NaK2PSe4 in I-42m, tetragonal by ML-r²SCAN → energy of formation -0.99 eV per atom
HgRuF6 in P-31c, trigonal by ML-r²SCAN → bulk modulus 25.9 GPa
Y2Ni3CuAs4 in P-4m2, tetragonal, (001) surface by ML-r²SCAN → work function 4.28 eV
Ca5Au2/InAlP2(001) by ML-r²SCAN → interface energy -1.25 J/m²